Estimated by a model fitted to DFT

When Ni3B(001) deposited on MgSiN2(100) is calculated with ML-predicted r²SCAN+rVV10 (remark: this method failed a lab check: work of separation), the work of interfacial separation is 3.4 J/m2.
When Ag2F(01-11) deposited on IrGe4(10-11) is calculated with ML-predicted r²SCAN+rVV10, the work of interfacial separation is 1.5 J/m2.
We ran ML-predicted r²SCAN+rVV10 on TbHg(100) deposited on CuGaO2(01-12) (remark: this method failed a lab check: work of separation) and found that its work of interfacial separation is 2.5 J/m2.
When Os(0001) deposited on LaCd(110) is calculated with ML-predicted r²SCAN+rVV10, the work of interfacial separation is 3.4 J/m2.
We ran ML-predicted r²SCAN+rVV10 on Bi2Te2Se(0001) deposited on tetragonal ZrO2(001) and found that its work of interfacial separation is 0.3 J/m2.
When NiGe(101) deposited on Pd(110) is calculated with ML-predicted r²SCAN+rVV10, the work of interfacial separation is 3.9 J/m2.
We ran ML-predicted r²SCAN+rVV10 on AuZn(111) deposited on Pt(111) and found that its work of interfacial separation is 3.4 J/m2.
When a Mg(0001)/NaF(001) (rock salt structure) stack is calculated with ML-predicted r²SCAN+rVV10 (remark: this method failed a lab check: a work of adhesion's change between two substrates), the work of separation (WoS) is 0.3 J/m2.